Surrogate-model predictions

| crystal | space group | case | functional | remark | result |
|---|---|---|---|---|---|
| HfO2 | - | Ti_i in the +1 charge state, monoclinic | ML-estimated r2SCAN | - | hopping barrier for long-range diffusion 2.8 eV |
| wurtzite GaN | P63mc | Te on N's site next to a vacancy of Ga | ML-predicted HSE06 | - | charge-conserving binding energy for Te_N(+1) + v_Ga(-1) → Te_N–v_Ga(0) 4.2 eV |
| ZrN | Fm-3m | Pt_N + V_N complex, rock-salt | estimated r2SCAN | - | long-range migration barrier 4.17 eV |
| zinc-blende BAs | - | Cd interstitial in charge state +2 | ML-HSE06 | - | migration enthalpy 1.57 eV |
| germanium | - | nearest-neighbor pair of a Be_i interstitial and a Ga_Ge substitution | ML-HSE06 | - | charge-conserving binding energy for Ga_Ge(-1) + Be_i(0) → Ga_Ge–Be_i(-1) 0.24 eV |
| cubic In2O3 | - | complex of substitutional Sc on the In sublattice and Zr substituting for In | ML-HSE06 | - | association energy for Sc_In(0) + Zr_In(+1) → Sc_In–Zr_In(+1) 0.08 eV |
| crystalline InGaZnO4, with Ga and Zn ordered in rows | - | complex of the Cd_Ga substitutional defect and one Be atom in place of a host Zn atom at nearest-neighbour separation | ML-predicted HSE06 | - | binding energy (positive if they attract) (between neutral defects) 0.35 eV |
| cubic BN | - | Ca on B's site next to a vacancy of B | ML-predicted HSE06 | shallow levels aren't counted | ε(-1/-2) − E_V 2.93 eV |
| α-quartz SiO2 | P3221 | V_Si defect next to an extra F atom between lattice sites | estimated HSE06 | - | binding energy (positive if they attract) (v_Si(0) + F_i(0) → v_Si–F_i(0)) 2.23 eV |
| 4H-SiC | - | nearest-neighbour pair of Si at a site normally held by C and one Hf atom in place of a host C atom | surrogate HSE06 | - | complex binding energy, Hf_C(+2) + Si_C(+1) → Hf_C–Si_C(+3) 0.67 eV |
| monoclinic ZrO2 | P21/c | gallium replacing a zirconium atom beside copper replacing a zirconium atom | ML-HSE06 | - | binding energy (attraction positive) for Cu_Zr(-3) + Ga_Zr(-1) → Cu_Zr–Ga_Zr(-4) -0.12 eV |
| silicon | - | complex of a Cl_Si substitution and substitutional Pt on the Si sublattice | surrogate HSE06 | shallow levels aren't counted | transition level above valence band (+1/0) 0.84 eV |